Surrogate-model predictions

BaSnO$_{3}$ (110)/RbDyS$_{2}$ (10$\bar{1}$4) interface
functional: estimated r2SCAN+rVV10
interface separation energy: 0.96 J/m^2

Mo$_{2}$C (010)/InGaZnO$_{4}$ (11$\bar{2}$0) interface
functional: estimated r2SCAN+rVV10
remark: this method failed a lab check: work of separation
interface separation energy: 2.55 J/m^2

Ti$_{2}$O (10$\bar{1}$0)/RuAl (100) interface
functional: estimated r2SCAN+rVV10
interface separation energy: 6.82 J/m^2

P63/mmc InGaO3(10-10) on P21/c Ag2SiS3(10-1)
functional: estimated r2SCAN+rVV10
interface separation energy: 0.74 J/m^2

TaSb$_{2}$ (10$\bar{1}$)/tetragonal MoO$_{2}$ (100) interface
functional: estimated r2SCAN+rVV10
interface separation energy: 0.47 J/m^2

P-6m2 NbN(10-10) on Fm-3m VH2(110)
functional: estimated r2SCAN+rVV10
interface separation energy: 3.49 J/m^2

Nb$_{5}$N$_{6}$ (10$\bar{1}$2)/TiAl$_{3}$ (101) interface
functional: estimated r2SCAN+rVV10
interface separation energy: 3.4 J/m^2

P-6m2 MoP(10-10) on Pnma NiGe(011)
functional: estimated r2SCAN+rVV10
interface separation energy: 1.93 J/m^2

Nb$_{3}$B$_{2}$ (111)/SrMg (110) interface
functional: estimated r2SCAN+rVV10
interface separation energy: 2.5 J/m^2

LaMg (110)/monoclinic Al$_{2}$O$_{3}$ (100) interface
functional: estimated r2SCAN+rVV10
remark: this method failed a lab check: work of separation
interface separation energy: 0.8 J/m^2

BaAg$_{5}$ (10$\bar{1}$0)/Pd$_{3}$S (111) interface
functional: estimated r2SCAN+rVV10
interface separation energy: 2.54 J/m^2

P6222 NbSi2(10-10) on Cmme Pb2OClF(111)
functional: estimated r2SCAN+rVV10
remark: this method failed a lab check: work of separation
interface separation energy: 1.35 J/m^2

Pm-3n Nb3Sn(110) on R-3 MgTiO3(10-14)
functional: estimated r2SCAN+rVV10
remark: this method failed a lab check: work of separation
interface separation energy: 2.16 J/m^2

NbPd$_{3}$ (112)/ScB$_{2}$ (0001) interface
functional: estimated r2SCAN+rVV10
interface separation energy: 4.91 J/m^2

NiAl (110)/Lu$_{2}$Sn$_{2}$O$_{7}$ (110) interface
functional: estimated r2SCAN+rVV10
remark: this method failed a lab check: work of separation
interface separation energy: 1.54 J/m^2

Na (110)/olivine-type BeAl$_{2}$O$_{4}$ (101)
functional: estimated r2SCAN+rVV10
remark: this method failed a lab check: a work of adhesion's change between two substrates
work of interfacial separation per unit area: 0.92 J/m^2

DyH$_{2}$ (111)/Pd$_{3}$S (111) interface
functional: estimated r2SCAN+rVV10
interface separation energy: 2.65 J/m^2

YPtSb (100)/CsN$_{3}$ (101) interface
functional: estimated r2SCAN+rVV10
interface separation energy: 0.82 J/m^2

C2/m Ni3Sn4(001) on I41/amd Mo2N(001)
functional: estimated r2SCAN+rVV10
interface separation energy: 2.52 J/m^2

Os (0001)/CuSbS$_{2}$ (001) interface
functional: estimated r2SCAN+rVV10
remark: this method failed a lab check: work of separation
interface separation energy: 2.19 J/m^2

ZrW$_{2}$ (100)/ThOS (001) interface
functional: estimated r2SCAN+rVV10
remark: this method failed a lab check: work of separation
interface separation energy: 2.28 J/m^2

Ni$_{3}$Ge (111)/NiMnSb (100) interface
functional: estimated r2SCAN+rVV10
interface separation energy: 3.11 J/m^2

YCu$_{5}$ (10$\bar{1}$0)/LiPd (10$\bar{1}$0) interface
functional: estimated r2SCAN+rVV10
interface separation energy: 3.13 J/m^2

LaCd (110)/La$_{3}$TaO$_{7}$ (001) interface
functional: estimated r2SCAN+rVV10
remark: this method failed a lab check: work of separation
interface separation energy: 1.95 J/m^2